Formula, Space group, System, Method, Result
Cr2Zn3O6, "P2_1/m, no. 11", "(1 0 -1)-oriented surface, from the bulk band edges", ML-r²SCAN, ionization energy 5.02 eV
Ir2Zr2Ca, "I4/mmm, no. 139", -, ML-r²SCAN, shear modulus 33.1 GPa
CdSiN2, "R-3m, no. 166", -, ML-r2SCANh, static dielectric constant 28.1
Zr4Cu2Ca, "Pnma, no. 62", -, ML-r²SCAN, plasma frequency 1.97 eV